Machine-learning estimates, not calculations

formula, method, remark, work of separation [J/m²]
P-6m2 MoC(10-10) grown on Pnma YCuS2(001), ML-r2SCAN+rVV10, this method failed a lab check: work of separation, 0.9
P63/mmc Zr(10-10) grown on F-43m BAs(110), ML-r2SCAN+rVV10, this method failed a lab check: work of separation, 2.9
Pb(111) on MgSiN2(100) (β-NaFeO2 structure), ML-r2SCAN+rVV10, this method failed its lab check, 1
P-6m2 ZrTe(10-10) grown on I4/mmm Sr2ZnN2(001), ML-r2SCAN+rVV10, this method failed a lab check: work of separation, 0.7
Cmcm NiB(110) grown on Pm-3m TbZn(110), ML-r2SCAN+rVV10, -, 3.3
Cmcm ZrSi2(010) grown on R-3m CaCN2(11-20), ML-r2SCAN+rVV10, this method failed a lab check: work of separation, 0.9
Fm-3m K2Se(110) grown on Pmc21 AlGaN2(010) [wurtzite (10-10)], ML-r2SCAN+rVV10, -, 1
P4/mbm Hf3Ge2(111) grown on Cmcm YGe3(010), ML-r2SCAN+rVV10, -, 3.2
P42/nmc Nb4O5(100) grown on P63mc Ru7B3(11-20), ML-r2SCAN+rVV10, -, 4.8
Ga(010) on MoB(112) (α-MoB structure), ML-r2SCAN+rVV10, "this method has passed no lab check, and failed one on pairs that react", 2.6
Pt(111) coating on C(001) (diamond type), ML-r2SCAN+rVV10, this method failed its lab check, 4.1
Pb(001) coating on C(001) (diamond type), ML-r2SCAN+rVV10, this method failed its lab check, 1.2
Cmc21 Cs2S3(110) grown on Pnnm RuP2(010), ML-r2SCAN+rVV10, -, 0.5
Pm-3m ScPt(110) grown on Fd-3m LuRh2(111), ML-r2SCAN+rVV10, -, 3.6
Ibam Ti6Ge5(010) grown on I4/mcm Mo2B(001), ML-r2SCAN+rVV10, -, 4.1
Pnma SrRuO3(100) grown on Pm-3m CuAu3(110), ML-r2SCAN+rVV10, -, 1.8
P21/m Pt6Si5(001) grown on Pm-3m LaB6(111), ML-r2SCAN+rVV10, -, 2.3
R32 Ni3S2(01-12) grown on Pnma LaInO3(001), ML-r2SCAN+rVV10, this method failed a lab check: work of separation, 1.3